# ML estimates for known or invented materials

Calculations on InGa7As8 in F-43m with ML-r²SCAN+rVV10 yield a mean electron effective mass of 0.06 electron masses. With ML-r²SCAN+rVV10, we obtain for C5H4As2O3Fe2 in P-1 a mean electron effective mass of 7 electron masses. Calculations on C14H32N2O8Nb2 in P-1 with ML-r²SCAN+rVV10 yield a mean electron effective mass of 18 electron masses. With ML-r²SCAN, without spin-orbit coupling, over all directions, we obtain for trifluoromethyl iodide in Cmce a mean electron effective mass of 4 electron masses. Calculations on Li4Ca3Si2N6 in C2/c with ML-r²SCAN+rVV10 yield a mean electron effective mass of 0.9 electron masses. With ML-r2SCAN, we obtain for KGaSi3Ge in Cmce a mean electron effective mass of 0.3 electron masses. With ML-r2SCAN, we obtain for Cu3Zn2O5 in P-4m2 a mean electron effective mass of 1.9 electron masses. Calculations on K2BaGeSe2S2 in P1 with ML-r²SCAN+rVV10 yield a mean electron effective mass of 0.8 electron masses. With ML-r²SCAN+U, we obtain for Y2Ni2O5 in C2/m a mean electron effective mass of 3 electron masses. Calculations on Cs2PuBr4Cl2 in C2/m with ML-r²SCAN+rVV10 yield a mean electron effective mass of 18 electron masses. Calculations on AlScMo2N6 in C2/c with ML-r2SCAN yield a mean electron effective mass of 1.1 electron masses. With ML-HSE06, we obtain for Cu5FeRh6O13 in P3m1 a mean electron effective mass of 5 electron masses. With ML-r2SCAN, we obtain for Li3YTaAlS7 in P-1 a mean electron effective mass of 1.0 electron masses. With ML-r²SCAN+U+rVV10, we obtain for AgCr(SeO3)2 in Pna21 a mean electron effective mass of 1.5 electron masses. With ML-r²SCAN, without spin-orbit coupling, over all directions, we obtain for Bi2VO5 in Pbca a mean electron effective mass of 2.2 electron masses. With ML-r²SCAN+rVV10, we obtain for PdClIO in P-1 a mean electron effective mass of 0.7 electron masses.